A fitted model's guesses for possibly hypothetical materials (not calculations):

ML-r2SCAN run on tetragonal Mg-Fe-Rh compound Mg5Fe2Rh in I4/mcm finished: formation energy = 0.0 eV/atom
ML-r²SCAN with HSE06's shift run on amorphous Mg94Al6 oxide (remark: a learned potential made the glass; this method failed a lab check) finished: estimated Tauc gap energy ET = 4.2 eV
ML-r2SCAN run on AuCu/F-terminated diamond(110) finished: interfacial energy γ = -3.9 J m-2
ML-r²SCAN+U run on triclinic CdNiVO(NpO4)2 in P-1 finished: valence-band hole effective mass = 16 m0
ML-LDA run on hexagonal Y-Pd-Ga compound YPd3Ga2 in P63/mmc, (0001) face finished: surface energy per unit area = 1.6 J m-2
ML-HSE06 + SOC run on InP0.1875As0.8125/GaP0.6875As0.3125 heterojunction, (001) orientation, at the in-plane lattice constant of InP (remark: this method failed a lab check) finished: CBO (GaAs0.3125P0.6875 − InAs0.8125P0.1875) = 0.5 eV
ML-r²SCAN with HSE06 band edges run on rhombohedral calcium aluminum sulfide (CaAl10S16) in R3m, point defect Al_Ca, at the defect's most favorable μ limit (remark: further charges may be stable) finished: formation energy ΔEf with the Fermi level at the center of the bandgap = -0.6 eV
ML-HSE06 run on hexagonal Ag3Te2Se in P-62m finished: estimated E_gap = 0.0 eV